These calculated values have been blurred a little, so none is exact

approximate HSE06 predicts that the S_O substitutional defect adjacent to an interstitial Li atom in monoclinic HfO2 (remark: a level of S_O–Li_i may be missing) has a binding energy for E_F pinned at mid-gap of -0.18 eV.